Predictions of a model fitted to DFT (not simulated directly):

With ML-r²SCAN, we obtain for As2K2O11Sb2 (Pmma, no. 51) a formation enthalpy of -1.59 eV atom⁻¹. With ML-r²SCAN, we obtain for B2Pt21Sb4Ta2 (P-4, no. 81) a predicted band gap E_g of 0.00 eV. With ML-LDA, we obtain for Ba5Hf12N18 (P-31m, no. 162) a shear modulus of elasticity of 109 GPa. With an ML model of a dielectric-dependent hybrid + SOC, we obtain for the CaHf0.75Sn0.25O3/K0.5Ag0.5Nb0.75Sb0.25O3 interface, pseudomorphic on Ba0.5Sr0.5TiO3(001) (remark: this method failed a lab check) a ΔE_c (second layer relative to the first layer) of -3.24 eV. Calculations on monolayer ZrSe2 on Ni(100) with ML-r2SCAN+rVV10 yield an unrelaxed W_sep of 1.55 J m⁻². Calculations on single-layer tin selenide in contact with nickel(111) with ML-r2SCAN+rVV10 with HSE06 band edges (remark: this method failed a lab check) yield an n-type SBH of 0.59 eV. With ML-r²SCAN, we obtain for MgPd6Ta (P4/mmm, no. 123) a formation enthalpy of -0.54 eV atom⁻¹. Calculations on BGaO4S (Pnma, no. 62) with ML-r²SCAN (remark: without LO-TO splitting) yield a highest Γ-point phonon frequency of 1585 cm^-1.